# Output of a DFT surrogate for known or invented materials (not simulated directly)

With ML-r²SCAN with hybrid band edges, we obtain for amorphous Ca0.6Ti0.4O1.02N0.25 in contact with GaN (remark: a learned potential made the glass; this method failed a lab check) a conduction-edge offset (Ca0.6Ti0.4O1.02N0.25 minus GaN) of 1.31 eV.
With ML-HSE06 hybrid DFT, we obtain for the (11-20) face of hexagonal ZnP2S6 [No. 182] (from the bulk band edges) an ionization energy of 6.80 eV.
Calculations on a-Si0.36Te0.36Ga0.19Se0.09 with ML-r²SCAN+rVV10 (remark: a learned potential made the glass) yield a density of 4.37 g cm⁻³.
Calculations on monoclinic Na2Ba2O6 [No. 12] with ML-r2SCAN meta-GGA yield a hole effective mass mp* of 4.6 m_e.
Calculations on SrSnO3/Sr0.5Ca0.5Sn0.25Ti0.75O3 on SrHf0.25Ti0.75O3(001) with an ML model of a dielectric-dependent hybrid + SOC (remark: this method failed a lab check) yield a valence-band offset (SrSnO3 minus Sr0.5Ca0.5Sn0.25Ti0.75O3) of -0.68 eV.
Calculations on an AuZn(110)/NaNO3(10-14) stack with ML-r²SCAN+rVV10 with HSE06 band edges (remark: this method failed a lab check) yield an electron Schottky barrier of 1.19 eV.
Calculations on the ScCu2Ga/c-BN(110) contact with ML-r²SCAN with HSE06 band edges (remark: this method failed a lab check) yield an electron Schottky barrier of 2.82 eV.
Calculations on I4/mcm CuAl2(211) on F-43m ZnS(110) with ML-r²SCAN+rVV10 with HSE06 band edges (remark: this method failed a lab check) yield an electron Schottky barrier of 1.30 eV.